CaZn3Sn2 (#12); ML-r2SCAN meta-GGA; energy of formation: -0.24 eV/atom
glassy GeO2/Ta2O5-doped HfO2 (6.2 mol% GeO2 and 3.1 mol% Ta2O5); ML-r²SCAN with HSE06's shift (remark: a learned potential made the glass; this method failed a lab check); estimated Tauc gap: 5.22 eV
K3La(PO4)2 (#11); ML-r²SCAN+rVV10 and HSE06; static permittivity: 9.4
Ta3Nb14Ni28Ir3 (#99); ML-r2SCAN meta-GGA; plasma frequency: 2.63 eV
Ca4C2P (#63); ML-r2SCAN meta-GGA; bulk modulus: 53 GPa
Ti3In (P63/mmc), (30-31) surface; ML-DFT (PBEsol); surface energy: 1.94 J/m2
Tl2CoSiO4 (#7); ML-r²SCAN+U; shear modulus: 13.6 GPa
Mg6HfO8 (#225); ML-r2SCAN meta-GGA; electronic permittivity: 3.14
C10H22N4O10 (C2); ML-r²SCAN+rVV10; hole mass: 11.1 m_e
Gd3ZnAlS7 (#173); ML-r2SCAN meta-GGA; estimated band gap: 2.48 eV
PbHfO3/SrHf0.75Sn0.25O3 on BaZr0.75Ti0.25O3(001); an ML model of a dielectric-dependent hybrid + SOC (remark: this method failed a lab check); hole barrier from the first layer into the second: 1.26 eV
1L-Bi2Se3/TaC(100); ML-r²SCAN+rVV10 with HSE06 band edges (remark: this method failed a lab check); electron barrier: -0.89 eV
Ag2ZrS3 (#148); ML-r2SCAN meta-GGA; energy of formation: -0.93 eV/atom
Na6TeO6 (#14), (10-1)-oriented surface; ML-r²SCAN+U; surface energy: 0.71 J/m2
Ba3Zn2O5 (#12); ML-r2SCAN meta-GGA; estimated band gap: 2.48 eV
Mg3InGa8Te3As11 (C2/m), As on Te's site; ML-DD-RSH-CAM (remark: further charges may be stable); transition level above valence band (+1/0): 0.01 eV
ErPt3Ga2 (#194); ML-r2SCAN meta-GGA; bulk modulus: 163 GPa
Cs5MgSbTe2 (#164), (10-13)-oriented surface; ML-r²SCAN+rVV10; surface energy: 0.24 J/m2
junction between HgxZn1−xSe (x = 0.5) and In0.0625Ga0.9375As0.4375P0.5625 on a (110) In0.25Ga0.75As substrate; ML-HSE06 + SOC (remark: this method failed a lab check); electron barrier from the first layer into the second: 0.70 eV
AlGaGeP2 (#44), (110)-oriented surface; ML-r²SCAN+rVV10; surface energy: 1.14 J/m2
YFeC (#131), (112)-oriented surface; ML-DFT (PBEsol); work function: 3.30 eV
CuAu(101)/fluorite-type CeO2(110); ML-r²SCAN+rVV10 with HSE06 band edges; electron barrier: 1.07 eV
TiCd2SiSe4S2 (#2); ML-GW (G₀W₀@r²SCAN); estimated band gap: 2.02 eV
defect chalcopyrite ZnAl2Se4(001)/monoclinic In2Ge2O7(010) junction; ML-r²SCAN+rVV10 (remark: this method failed a lab check); work of separation: 1.49 J/m²
SiNi2Pd2 (#139); ML-DFT (PBEsol); energy of formation: -0.41 eV/atom
TiN(001) on YB6(111) (calcium hexaboride structure); ML-r²SCAN+rVV10 (remark: this method failed a lab check); work of separation: 1.31 J/m²
LaRuZn3 (P63/mmc); ML-PBEsol + SOC; phonon-limited resistivity at 300 K: 64 μΩ cm
Mn2MoF7 (#5); ML-r²SCAN+U; energy of formation: -2.84 eV/atom
P63/mmc InGaO3(0001) on P-3m1 La2O2S(01-11); ML-r²SCAN+rVV10 with HSE06 band edges; valence offset (film less substrate): -1.81 eV
BaIr2In5 (#71), (011)-oriented surface; ML-r2SCAN meta-GGA; work function: 2.90 eV
junction between In0.375Ga0.625As0.125P0.875 and GaAs on a (001) In0.482Al0.518As substrate; ML-HSE06 + SOC (remark: this method failed a lab check); electron barrier from the first layer into the second: -0.22 eV
BeAl2C2 (#115), (100)-oriented surface; ML-r2SCAN meta-GGA; surface energy: 2.06 J/m2